Learned estimates of DFT results for materials that may not exist (not simulated directly).

crystal  space group  method  maximum ρλ over the transport axes [×10⁻¹⁶ Ω m²]
Au8Ir3Zn18Ca3  I4/mcm  ML-DFT (r2SCAN)  31.0
CuCa2  C2/m  ML-DFT (r2SCAN)  21.7
Pt2In6Sr3Ba3  I-4m2  ML-DFT (r2SCAN)  65
Cu9HoSr2  P4/mmm  ML-DFT (r2SCAN)  22.2
Nb2PdGa  Cmmm  ML-DFT (r2SCAN)  14.6
HoTiNi6  P4/mmm  ML-DFT (r2SCAN)  21.5
Sn2MgSr2  P4/mbm  ML-DFT (r2SCAN)  42.8
Ti6Fe5Ir  Cmmm  ML-DFT (r2SCAN)  16.0
Pd2Ni4ZrSi  R-3m  ML-DFT (r2SCAN)  21.9
Y2Si8Ni4AgAu  R3  ML-DFT (r2SCAN)  44.4
Au3Pd4Sb  I4/mmm  ML-DFT (r2SCAN)  15.8
Y2TeSe  R-3m  ML-r2SCAN+rVV10  64
Pt2ZrScLa2  Ibam  ML-DFT (r2SCAN)  17.5
HoHf2SnGePd  Pmmm  ML-DFT (r2SCAN)  35.5
ScLaSb2  R-3m  ML-DFT (r2SCAN)  82
NiLa5Sb2  Pbam  ML-r2SCAN+rVV10  57